Surrogate-model predictions

{"compound": "wurtzite ZnO", "system": "Ag-on-Zn substitution in the first coordination shell of the Ca_Zn substitutional defect", "method": "ML-estimated HSE06", "remark": "shallow levels aren't counted", "transition level for 0/-1 relative to the VBM [eV]": 1.2}
{"compound": "monoclinic HfO2", "system": "Cu interstitial adjacent to W at a site normally held by Hf", "method": "surrogate HSE06", "remark": "shallow levels aren't counted", "ε(-1/-2) − E_V [eV]": 5.02}
{"compound": "monoclinic Ga2O3", "system": "interstitial O atom next to Be substituting for Ga", "method": "ML-estimated HSE06", "fixed-charge binding energy for Be_Ga(0) + O_i(+1) → Be_Ga–O_i(+1) [eV]": 1.15}
{"compound": "GaAs", "system": "Cl on As moving with a neighbouring V_As [+1], zinc-blende", "method": "ML-HSE06", "migration barrier [eV]": 2.59}
{"compound": "bixbyite In2O3", "system": "W_In-Cu_i pair", "method": "surrogate HSE06", "remark": "shallow levels aren't counted", "ε(+3/+2) − E_V [eV]": 2.33}
{"compound": "hexagonal La2O3", "space_group": "P-3m1", "system": "single Cl atom replacing O adjacent to one Na atom in place of a host La atom", "method": "ML-HSE06", "remark": "shallow levels aren't counted", "-1/-2 thermodynamic level (from VBM) [eV]": 5.22}
{"compound": "SiGe, ordered as zinc blende (the real alloy is random)", "system": "vacancy of Ge next to interstitial Ni", "method": "ML-estimated HSE06", "remark": "shallow levels aren't counted", "-1/-2 thermodynamic level (from VBM) [eV]": 0.68}
{"compound": "diamond cubic Si", "space_group": "Fd-3m", "system": "Pd at a Si site paired with a Fe_i interstitial", "method": "estimated HSE06", "complex binding energy, Pd_Si(-1) + Fe_i(0) → Pd_Si–Fe_i(-1) [eV]": 0.88}